Estimated by a model fitted to DFT

Task: estimate the ML-predicted HSE06 result for C at a site normally held by Si as a nearest neighbour of C at a site normally held by Si in β-Si3N4.
Answer: energy lowering upon pairing, C_Si(0) + C_Si(+1) → C_Si–C_Si(+1) 1.36 eV

Task: estimate the ML-predicted HSE06 result for fluorine in place of one oxygen atom beside substitutional arsenic on the oxygen sublattice in monoclinic Ga2O3.
Answer: binding energy with the Fermi level at the conduction band's bottom 0.72 eV

Task: estimate the surrogate HSE06 result for a nearest-neighbor pair of a K_i interstitial and a Se atom occupying an O site in monoclinic ZrO2.
Answer: binding energy with pair and constituents neutral 0.35 eV

Task: estimate the estimated HSE06 result for the 1NN complex of S at a site normally held by O with the Nb-on-Si substitution in α-quartz SiO2.
Answer: pair binding energy (Nb_Si(0) + S_O(0) → Nb_Si–S_O(0)) 0.65 eV

Q: What does estimated HSE06 give for one Al atom in place of a host Cd atom paired with the B_Cd substitutional defect at nearest-neighbour distance in zinc-blende CdTe?
A: The pair binding energy (Al_Cd(+1) + B_Cd(+1) → Al_Cd–B_Cd(+2)) is -0.2 eV.

Q: What does estimated HSE06 give for Be on the Si site next to interstitial Cr in ZrSiO4 (I41/amd)?
A: The equilibrium binding energy at the valence band's top is 1.35 eV.

Task: estimate the estimated HSE06 result for Ni replacing a C atom paired with a Co atom at an interstitial site in 4H-SiC.
Answer: binding energy (positive if they attract) (Ni_C(-1) + Co_i(+1) → Ni_C–Co_i(0)) 1.54 eV

Task: estimate the surrogate HSE06 result for Sc on In's site next to Sn on Ga's site in InGaZnO4 (P2/m) (an ordered alloy).
Answer: binding energy evaluated at the valence band's top 0.02 eV